Properties predicted by machine learning for materials that may not exist (not first-principles results)

ML-r2SCAN predicts that amorphous 57ZrO2–26.9TiO2–12.4HfO2–3.6Al2O3 (mol%) (remark: a learned potential made the glass) has a static relative permittivity of 23.2.

ML-r2SCAN predicts that amorphous Zr51Ta49 oxide (remark: a learned potential made the glass) has a static relative permittivity of 21.3.